Surrogate-model predictions

formula & functional & remark & work of separation [J/m²] \\
\hline
TiAl(101) coating on TiAl-terminated antiperovskite-type Ti3AlN(111) & estimated r²SCAN+rVV10 & this method has passed no lab check, and failed one on pairs that react & 4 \\
hexagonal NbB2(0001)/tetragonal WSi2(001) & estimated r²SCAN+rVV10 & - & 4.9 \\
Ce(111) coating on CrB-type NbB(111) & estimated r²SCAN+rVV10 & this method has passed no lab check, and failed one on pairs that react & 3.4 \\
trigonal Ag2F(01-11)/cubic TiCoSb(110) & estimated r²SCAN+rVV10 & this method failed a lab check: work of separation & 1.9 \\
monoclinic TaSb2(10-1)/tetragonal Mo5Ge3(101) & estimated r²SCAN+rVV10 & - & 2.1 \\
TiAl(101) coating on K-terminated cubic perovskite-type KMgF3(001) & estimated r²SCAN+rVV10 & this method failed a lab check: a work of adhesion's change between two substrates & 0.4 \\
trigonal Ho2O2Se(01-11)/orthorhombic CsCuO(110) & estimated r²SCAN+rVV10 & - & 0.4 \\
hexagonal Y5Ge3(10-10)/hexagonal MoP(10-10) & estimated r²SCAN+rVV10 & - & 3.2 \\
I4/mmm Bi2O2Se(101) on P-62m CaAgAs(10-10) & estimated r²SCAN+rVV10 & - & 0.9 \\
Pm-3m VIr3(110) on I4/mcm AgAuF4(110) & estimated r²SCAN+rVV10 & this method failed a lab check: work of separation & 2.9 \\
Fm-3m YSe(100) on R-3m Th3N4(0001) & estimated r²SCAN+rVV10 & this method failed a lab check: work of separation & 1.1 \\
cubic YNi2(111)/hexagonal TaGe2(0001) & estimated r²SCAN+rVV10 & - & 3.3 \\